# Learned estimates of DFT results for possibly hypothetical materials (not calculations)

We ran ML-r2SCAN+rVV10 on BaAcYGaN in P4/mmm and found that its highest plasma frequency is 1.49 eV.